Wherever a method is named below, the value is a machine-learned estimate of what it would give, not a calculation or measurement. Some random noise has been added.

[surrogate DFT (r2SCAN)] The segregation energy (negative when the best interface site is more stable than a site inside the semiconductor) for the Gd3Si5/SiGe(100) heterointerface hosting one chlorine atom in an interstitial position (remark: an idealized interface) is about -5.3 eV.
The table lists the surrogate DFT (r2SCAN) interface segregation energy (referenced to the dopant inside the semiconductor, negative if the best interface site attracts it) for an interface between Sc and Si(100) containing interstitial vanadium (remark: an idealized interface) as -1.9 eV.
Question: For interstitial sodium at the interface that Si3Ge(001) forms with amorphous Al0.5Ca0.5O0.91N0.23 (remark: an idealized interface; a learned potential made the glass), what is the segregation energy (final minus initial energy as the dopant leaves the semiconductor interior for the best interface site) in surrogate DFT (r2SCAN)? Answer: -1.63 eV.
[surrogate DFT (r2SCAN)] The interfacial segregation energy for TaB2 (AlB2 type) on Si(100) with gallium substituting for Si at the interface (remark: an idealized interface) is -0.44 eV.
Density functional theory with surrogate DFT (r2SCAN) puts the best-site segregation energy (interface minus semiconductor interior) for an interstitial vanadium atom sitting between the Lu3Si5 film and the Si(111) surface (remark: an idealized interface) at -0.63 eV.
Result for the Ti/Ge(100) interface with substitutional magnesium on the Ge site (remark: an idealized interface), surrogate DFT (r2SCAN) level, segregation energy (minimum dopant energy over interface sites minus its energy within the semiconductor): -1.89 eV.
For the Mo_i defect at the interface of Ti3Sb on Si(100) (remark: an idealized interface), we find the surrogate DFT (r2SCAN) dopant segregation energy to be -2.4 eV.
Method: surrogate DFT (r2SCAN); property: bulk-to-interface transfer energy (dopant energy at the best interface site minus that in the semiconductor); structure: an interstitial molybdenum atom sitting between the YPt2 film and the Si(100) surface (remark: an idealized interface); value: -1.99 eV.
The surrogate DFT (r2SCAN) prediction for the bulk-to-interface segregation energy of one manganese atom in an interstitial position at the plane of contact between ErS (relaxed from COD 1527342) and Si(111) (remark: an idealized interface) is -1.3 eV.
The surrogate DFT (r2SCAN) prediction for the interfacial segregation energy of the Tl/Si(100) heterointerface hosting a substitutional sulfur atom (remark: an idealized interface) is -2.2 eV.
The interface segregation energy (referenced to the dopant inside the semiconductor, negative if the best interface site attracts it) that surrogate DFT (r2SCAN) assigns to phosphorus occupying one Ge site at the Ge(100) face beneath a layer of ZrGe (remark: an idealized interface) is -1.32 eV.
The surrogate DFT (r2SCAN) functional places the best-site segregation energy for ErSi (CrB type) on SiGe(100) with sulfur substituting for Si at the interface (remark: an idealized interface) at -5.3 eV.
Entry for the Sb_Si substitutional defect at the interface between amorphous Ti0.6Zn0.4O1.6 and SiGe(100) (remark: an idealized interface; a learned potential made the glass): surrogate DFT (r2SCAN) interface segregation energy (referenced to the dopant inside the semiconductor, negative if the best interface site attracts it) = -0.24 eV.
Within surrogate DFT (r2SCAN), the interfacial segregation energy for the magnesium-on-Si substitution at the junction of ScGe and Si(110) (remark: an idealized interface) comes to about -3.8 eV.
Turning to an interstitial carbon atom in the interfacial region of GdSi/Si(110) (remark: an idealized interface), the surrogate DFT (r2SCAN) bulk-to-interface segregation energy amounts to -3.0 eV.
Going by surrogate DFT (r2SCAN), the bulk-to-interface segregation energy for an interstitial platinum atom at the buried interface of Ti (hcp)-covered Ge(110) (remark: an idealized interface) should be -3.1 eV.
The value we adopt for the surrogate DFT (r2SCAN) segregation energy (best interface site versus semiconductor bulk, negative values favour pile-up) of RhGa (relaxed from COD 1540930) on Si(111) with an interstitial vanadium atom at the interface (remark: an idealized interface) is about -2.79 eV.
